Ga4La3Ni2(20-1) surface (C2/m, no. 12) | ML-r2SCAN meta-GGA | electron work function: 2.92 eV
Sc5Cu9Ir4 (Pm-3n), (221) surface | ML-r2SCAN meta-GGA | electron work function: 3.87 eV
MgYAlB6 (Pmma), (013) surface | ML-r2SCAN meta-GGA | electron work function: 3.79 eV
Co3Y(100) surface (Pm-3m, no. 221) | ML-r2SCAN meta-GGA | electron work function: 3.47 eV